The ML-estimated band gap energy of Sr2Zn0.5Ni0.5TeO6 is usually quoted as 3.8 electron volts.
The ML-estimated lattice constant a associated with Y4MnS6O (P6_3mc) is 8.41 Å.